compound	method	remark	static k value
In21S79 glass	ML-r2SCAN	a learned potential made the glass	11.1